Nb3SBr7 (P3m1), interstitial H by ML-DD-RSH-CAM (remark: further charges may be stable) -> charge-state transition level (-/0) referenced to the VBM 1.64 eV
magnesium antimonate (Pbcn), antimony vacancy by ML-r²SCAN with HSE06 band edges (remark: further charges may be stable) -> charge-state transition level (-/0) referenced to the VBM 2.33 eV
Rb2Pd3S4 (Fddd), N on S's site by ML-DFT-HSE06 (remark: further charges may be stable) -> charge-state transition level (-/0) referenced to the VBM 1.36 eV
Fe₂Zn₃Se₆ (R3), substitutional tin on the iron site by ML-DD-RSH-CAM (remark: further charges may be stable) -> charge-state transition level (-/0) referenced to the VBM 2.00 eV
BaSiN₂ (Cmce), substitutional potassium on the barium site by ML-DD-RSH-CAM (remark: further charges may be stable) -> charge-state transition level (-/0) referenced to the VBM 0.59 eV
Hg₂As₃P (Pc), phosphorus vacancy by ML-r²SCAN+rVV10 with HSE06 band edges (remark: further charges may be stable) -> charge-state transition level (-/0) referenced to the VBM 0.30 eV
Ge3N4 (P31c), C on N's site by ML-DFT-HSE06 (remark: further charges may be stable) -> charge-state transition level (-/0) referenced to the VBM 2.19 eV
C₉H₇AgN₂ (P2₁), substitutional sulfur on the nitrogen site by ML-DD-RSH-CAM (remark: further charges may be stable) -> charge-state transition level (-/0) referenced to the VBM 4.55 eV
ZnMg₃O₄ (Cm), substitutional nickel on the magnesium site by ML-DFT-HSE06 (remark: further charges may be stable) -> charge-state transition level (-/0) referenced to the VBM 4.15 eV
Ti3SnO8 (P1), Ni on Ti's site by ML-DD-RSH-CAM (remark: further charges may be stable) -> charge-state transition level (-/0) referenced to the VBM 1.57 eV
YBO₂Se (Cmc2₁), substitutional silicon on the boron site by ML-r²SCAN with HSE06 band edges (remark: further charges may be stable) -> charge-state transition level (-/0) referenced to the VBM 1.67 eV
SnCd₂SiAs₄ (I-4), substitutional indium on the cadmium site by ML-DFT-HSE06 (remark: further charges may be stable) -> charge-state transition level (-/0) referenced to the VBM 1.24 eV
Gd₄Si₂O₇Se₃ (I4₁/amd), substitutional zirconium on the gadolinium site by ML-r²SCAN with HSE06 band edges (remark: further charges may be stable) -> charge-state transition level (-/0) referenced to the VBM 2.75 eV
samarium orthoantimonate (P2₁/c), substitutional potassium on the antimony site by ML-DD-RSH-CAM (remark: further charges may be stable; 4f levels left out) -> charge-state transition level (-/0) referenced to the VBM 2.23 eV
Pb₃Li₁₄K₂O₁₄ (Immm), lithium vacancy by ML-r²SCAN with HSE06 band edges (remark: further charges may be stable) -> charge-state transition level (-/0) referenced to the VBM 1.18 eV
Al₂Sr₂O₅ (Ima2), substitutional tin on the oxygen site by ML-DFT-HSE06 (remark: further charges may be stable) -> charge-state transition level (-/0) referenced to the VBM 3.17 eV